Surrogate-model predictions for known or invented materials

ML-r2SCAN run on Ba12Zn3Ru7Au10 (space group No. 194) finished: estimated band gap = 0.00 eV
ML-r2SCAN run on Sc3InRu2Pt (space group P-3) finished: electrical resistivity at 300 K = 29.1 uOhm cm
an ML model of the study of a defect (r2SCAN, against HSE06's band edges) run on Bi7Ta3O18 (space group No. 1), point defect Cu_{i} (remark: further charges may be stable) finished: mid-gap defect formation energy in the most favourable chemical-potential limit = 1.17 eV
ML-r2SCAN+rVV10 run on Au(111)/molybdenum disilicide-type WSi2(001) (remark: this method failed a lab check) finished: interfacial work of separation = 2.67 J/m2
ML-r2SCAN+rVV10 run on CdCaSeS (space group No. 9) finished: rigidity modulus = 11.0 GPa
ML-r2SCAN+rVV10 run on two-layer SnSeS slab (remark: this method failed a lab check) finished: work of adhesion = 0.250 J/m2
ML-r2SCAN+rVV10 with HSE06 band edges run on Pm-3m NiAl(110) on Pnnm FeAs2(101) (remark: this method failed a lab check) finished: n-type barrier height = 0.69 eV
ML-HSE06 + SOC run on Si0.75Ge0.25/Si0.5Ge0.46875Sn0.03125 on InP(001) (remark: this method failed a lab check) finished: valence band lineup (Si0.75Ge0.25 measured from Si0.5Ge0.46875Sn0.03125) = -0.12 eV
ML-r2SCAN run on alpha-Ta, Sn at infinite dilution finished: heat of solution ΔH_sol from the pure element = -0.36 eV
ML-r2SCAN run on (100) Ca2Ti3Te8 surface (space group No. 12), from the bulk band edges finished: ionisation energy = 3.66 eV
ML-r2SCAN+rVV10 run on AlN(11-20) (P6_3mc) deposited on AlSb(100) (F-43m), coincidence cell 2 (remark: this method failed a lab check) finished: interfacial work of separation = 1.42 J/m2
ML-r2SCAN+rVV10 run on Hg2CuAl (space group No. 225) finished: estimated band gap = 0.00 eV
ML-r2SCAN run on WMn4Pb4 (space group No. 12) finished: compression modulus = 42.6 GPa
an ML model of a learned potential run on amorphous aluminum yttrium silicon scandium oxide (Al0.53Y0.22Si0.14Sc0.11O1.57) finished: mass density = 3.50 g/cm3
ML-r2SCAN+U run on (20-1) SrCd3Ni4(SO4)8 surface (space group No. 5) finished: surface energy γ = 0.58 J/m2
ML-HSE06 + SOC run on AlAsP (P content 31.25%)–In0.125Al0.0625Ga0.8125As heterointerface, strained to GaAs (001) (remark: this method failed a lab check) finished: valence band lineup (AlAs0.6875P0.3125 measured from In0.125Al0.0625Ga0.8125As) = -0.71 eV
ML-r2SCAN run on amorphous SiO2/HfO2 with an oxide layer of 75% Na and 25% Y (remark: a learned potential made the glass; this method failed a lab check; the HfO2 is largely crystalline) finished: V_t shift = -1.359 V
an ML model of a dielectric-dependent hybrid + SOC run on BiLuO3–LaAl0.5Y0.5O3 heterointerface, strained to GdScO3 (001) (remark: this method failed a lab check) finished: conduction band lineup (LaAl0.5Y0.5O3 measured from BiLuO3) = 2.10 eV
an ML model of the study of adsorption in HSE06+D4 (starting from r2SCAN's structures) run on (01-1) C19H16N2O4 surface (space group No. 1) finished: F adsorption energy (HSE06+D4) = 0.60 eV
ML-r2SCAN+rVV10 run on LiO3 (space group No. 63) finished: hole effective mass m_h* = 3.6 m_0
ML-r2SCAN+rVV10 with HSE06 band edges run on film of Sb2Te3(0001) (R-3m) on SnO2(100) (P4_2/mnm) finished: valence band lineup (Sb2Te3 measured from SnO2) = 3.39 eV
ML-r2SCAN run on amorphous Si24.9Ta6.6Sr5.1O46.9N16.5 (remark: a learned potential made the glass) finished: estimated bandgap with tail states = 2.77 eV
ML-HSE06 + SOC run on SiGe (Ge content 56.25%)–Si0.28125Ge0.59375Sn0.125 heterointerface, strained to Ge (110) (remark: this method failed a lab check) finished: valence band lineup (Si0.4375Ge0.5625 measured from Si0.28125Ge0.59375Sn0.125) = -0.27 eV
ML-r2SCAN run on CrRh6Pd (space group P4/mmm), (112) surface finished: WF = 4.96 eV
ML-HSE06 + SOC run on ZnTe/In0.625Al0.1875Ga0.1875As on In0.25Al0.75As(001) (remark: this method failed a lab check) finished: valence band lineup (ZnTe measured from In0.625Al0.1875Ga0.1875As) = 0.21 eV
ML-r2SCAN+rVV10 run on Bi3Al5S12 (space group Ia-3d), temperature: 300 finished: Tr(κ_L)/3 of the isotopically pure material at 300 K (BTE, r2SCAN functional) = 0.85 W/(m·K)
ML-r2SCAN+rVV10 run on C15H10BrFO2S (space group No. 2) finished: enthalpy of formation = -0.13 eV atom⁻¹
ML-r2SCAN+rVV10 run on R-3m PtCoO2(01-12) on P63/mmc MoSe2(0001) (remark: this method failed a lab check) finished: interfacial work of separation = 0.63 J/m2
ML-r2SCAN run on amorphous W-Si-Hf-Zr (21 at.% Si, 12 at.% Hf and 11 at.% Zr, balance W) (remark: a learned potential made the glass) finished: mass density = 13.82 g/cm3
ML-r2SCAN run on amorphous sodium silicon zirconium oxide (Na0.45Si0.35Zr0.2O1.325) (remark: a learned potential made the glass) finished: static dielectric constant ε_0 = 8.7
ML-r2SCAN+rVV10 run on amorphous Ta-Hf-O (cation ratio Ta:Hf = 78:22) (remark: a learned potential made the glass) finished: ΔE_f = -3.16 eV atom⁻¹
ML-DD-r2SCANH with spin-orbit coupling run on LiMgCu3Si3O4 (space group No. 2) finished: estimated band gap = 0.93 eV